Learned estimates of DFT results:

monoclinic Cu2VO3(SbO4) (No. 8) | ML-r2SCAN+U | birefringence at a wavelength of 589 nm: 0.226
monoclinic Sc5W8P8 (No. 12) | ML-r2SCAN | product of resistivity and mean free path: 37.0 ×10⁻¹⁶ Ω m²